{"formula": "NaCl (110)/Al3Sc (111) interface", "xc": "ML-r2SCAN+rVV10 with HSE06 band edges", "n-type SBH [eV]": 2.40}
{"formula": "amorphous ZrO2–Y2O3 (79.5 mol% ZrO2, 20.5 mol% Y2O3)", "xc": "ML-r²SCAN", "remark": "a learned potential made the glass", "low-frequency dielectric constant": 22.3}
{"formula": "La0.5Bi0.5In0.75Sc0.25O3/BaTiO3 on K0.5Ag0.5TaO3(001)", "xc": "an ML model of a dielectric-dependent hybrid + SOC", "remark": "this method failed a lab check", "band offset VBM(La0.5Bi0.5In0.75Sc0.25O3) − VBM(BaTiO3) [eV]": 0.63}
{"formula": "RaHg2O2I2", "sg": "P4/mbm", "xc": "ML-r²SCAN", "remark": "without LO-TO splitting", "maximum zone-center phonon frequency (no LO-TO splitting) [1/cm]": 534}
{"formula": "ScHf5P5", "sg": "No. 12", "case": "neutral P vacancy, P-rich limit", "xc": "ML-r²SCAN", "energy of formation [eV]": 3.91}
{"formula": "Ac6Te3PdPtSe2S2", "sg": "No. 12", "xc": "ML-r2SCAN+rVV10", "compression modulus [GPa]": 60}
{"formula": "Ti4SnV2O15", "sg": "I-4", "xc": "ML-r2SCAN+U", "CBM effective mass [m_e]": 1.95}
{"formula": "barium bismuth niobate", "sg": "No. 36", "case": "(100) surface plane, from the bulk band edges", "xc": "ML-r2SCAN+rVV10", "E_vac − E_VBM [eV]": 7.63}
{"formula": "zirconium", "sg": "No. 194", "case": "dilute Ag impurity", "xc": "ML-r²SCAN", "solution energy referenced to the solute's elemental chemical potential [eV]": 0.29}
{"formula": "Cu2HgGeTe2S2", "sg": "No. 5", "case": "neutral S vacancy, S-rich limit", "xc": "ML-r²SCAN", "energy of formation [eV]": 1.65}
{"formula": "Sr2UO5", "sg": "No. 14", "xc": "ML-PBEsol", "compression modulus [GPa]": 84}
{"formula": "V5GaN6", "sg": "No. 164", "xc": "ML-r²SCAN", "resistivity ρ at 300 K [micro-ohm cm]": 52}
{"formula": "LiSiSnSbS6", "sg": "No. 9", "xc": "ML-HSE06", "predicted band gap [eV]": 2.16}
{"formula": "LaBaSbO", "sg": "No. 129", "xc": "ML-r²SCAN", "low-frequency dielectric constant": 25.2}
{"formula": "Bi2EuO6", "sg": "No. 60", "xc": "ML-r²SCAN", "compression modulus [GPa]": 116}
{"formula": "silver gallium selenide", "sg": "No. 122", "case": "antisite Ga on the Se sublattice", "xc": "ML-r2SCAN+rVV10 with HSE06 band edges", "remark": "further charges may be stable", "(0/1+) donor level above the valence band [eV]": 0.78}